According to ML-r²SCAN+rVV10, N₈F₆BrCl₃O (P1̄) has a negative ratio of transverse to axial strain of 0.291.